- amorphous 35.9Al<sub>2</sub>O<sub>3</sub>–59.2SiO<sub>2</sub>–4.9Y<sub>2</sub>O<sub>3</sub> (mol%): ML-HSE06 (remark: a learned potential made the glass) estimated energy gap including band tails 5.6 eV
- LaZr<sub>9</sub>Nb<sub>2</sub>C<sub>12</sub> (Fmmm, orthorhombic): ML-r²SCAN, quasi-harmonic to first order average linear CTE at 300 K (r2SCAN) 6 ×10⁻⁶ K⁻¹